Within ML-r2SCAN+rVV10, melt-quenched amorphous silicon hafnium niobium lanthanum oxide (Si0.55Hf0.32Nb0.08La0.05O2.015) (remark: a learned potential made the glass) is found to have a formation energy of -3.21 eV/atom. Within ML-r2SCAN+rVV10, melt-quenched amorphous S-Ge-Ga (18 at.% Ge and 10 at.% Ga, balance S) (remark: a learned potential made the glass) is found to have a formation energy of -0.28 eV/atom. melt-quenched amorphous yttrium silicon oxide (Y0.74Si0.26O1.63) was studied in ML-r2SCAN+rVV10 (remark: a learned potential made the glass), where its formation energy equals -3.65 eV/atom. Within ML-r2SCAN+rVV10, melt-quenched amorphous zirconium tungsten oxide (Zr0.64W0.36O2.36) (remark: a learned potential made the glass) is found to have a formation energy of -3.05 eV/atom. Within ML-r2SCAN+rVV10, melt-quenched amorphous Te-P-Sb (19 at.% P and 12 at.% Sb, balance Te) (remark: a learned potential made the glass) is found to have a formation energy of 0.12 eV/atom. Within ML-r2SCAN+rVV10, melt-quenched amorphous tantalum zirconium oxide (Ta0.65Zr0.35O2.325) (remark: a learned potential made the glass) is found to have a formation energy of -3.23 eV/atom. Within ML-r2SCAN+rVV10, melt-quenched amorphous In-Se-Ge (37 at.% Se and 16 at.% Ge, balance In) (remark: a learned potential made the glass) is found to have a formation energy of -0.32 eV/atom. melt-quenched amorphous lead zirconium lanthanum oxide (Pb0.46Zr0.35La0.19O1.445) was studied in ML-r2SCAN+rVV10 (remark: a learned potential made the glass), where its formation energy equals -2.72 eV/atom. melt-quenched amorphous Se-Ga (14 at.% Ga, balance Se) was studied in ML-r2SCAN+rVV10 (remark: a learned potential made the glass), where its formation energy equals -0.13 eV/atom. Within ML-r2SCAN+rVV10, melt-quenched amorphous Si34.7Al2.2O43.5N19.5 (remark: a learned potential made the glass) is found to have a formation energy of -2.28 eV/atom. SiO2-Ga2O3-P2O5 glass (24.1 mol% Ga2O3 and 17.7 mol% P2O5, balance SiO2) was studied in ML-r2SCAN+rVV10 (remark: a learned potential made the glass), where its formation energy equals -2.50 eV/atom. Within ML-r2SCAN+rVV10, melt-quenched amorphous Si-H-N-P (34 at.% H, 17 at.% N and 8 at.% P, balance Si, ρ = 2.279 g/cm³) (remark: a learned potential made the glass) is found to have a formation energy of -0.20 eV/atom.